A fitted model's guesses for known or invented materials (not calculations):

Formula & Symmetry & Case & Functional & Remark & Result \\
\hline
Ho3Cu3AlHf2 & Pnma & (111) facet & ML-r2SCAN & - & work function 3.3 eV \\
Fe2TaAl & P-3m1 & neutral Va_Fe defect, in the iron-rich limit & ML-r2SCAN & - & formation energy 1.4 eV \\
Y5Co7Bi4Pt3 & I-4m2 & - & ML-r2SCAN & - & plasma frequency 1.9 eV \\
Rb2MgSnTe4 & I-42m & - & ML-r2SCAN & - & mean lattice thermal conductivity with one isotope of each element at 300 K by the Boltzmann equation in r2SCAN 1.1 W/(m K) \\
MoPd on amorphous Al2O3 & - & - & ML-r2SCAN & a learned potential made the glass; this method failed a lab check & effective work function 4.6 eV \\
cubic LaP(100)/rhombohedral Sr2NBr(10-14) interface & - & - & ML-r²SCAN+rVV10 with HSE06 band edges & - & valence offset (film less substrate) 1.0 eV \\
ScSb3Te6 & R-3m & Cl_Te defect, at the chemical potential limit most favorable to the defect & ML-r²SCAN+rVV10 with HSE06 band edges & further charges may be stable & formation energy with Fermi level in mid gap 0.8 eV \\
a-Ti0.6Sc0.4O1.8–SiGe interface & - & - & ML-r²SCAN with hybrid band edges & a learned potential made the glass; this method failed a lab check & electron barrier 0.8 eV \\
Cu3Au(111)/HfO2(001) (baddeleyite type) & - & - & ML-r²SCAN+rVV10 with HSE06 band edges & - & electron barrier 1.8 eV \\
Zn2Ge2PAs3 & C2 & - & ML-r2SCAN & - & mean lattice thermal conductivity with one isotope of each element at 300 K by the Boltzmann equation in r2SCAN 21 W/(m K) \\
Ba4InCu8Sn7 & Amm2 & - & ML-r2SCAN & - & shear modulus 31 GPa \\
YScCr2O6 & R3 & - & ML-r2SCAN & - & shear modulus 90 GPa \\
ZrTe2/monolayer BiOCl & - & - & ML-r²SCAN+rVV10 with HSE06 band edges & this method failed a lab check & electron barrier 0.3 eV \\
a-Sc2O3–monolayer MoS2 interface & - & - & ML-r²SCAN with hybrid band edges & a learned potential made the glass; this method failed a lab check & electron barrier 2.8 eV \\
interface of K0.5Na0.5TaO3 with LaLuO3, strained to PbSnO3 (001) & - & - & an ML model of a dielectric-dependent hybrid + SOC & this method failed a lab check & hole barrier from the first layer into the second -0.3 eV \\
Dy2Co3Ge5 & C2/c & - & ML-r2SCAN & - & shear modulus 65 GPa \\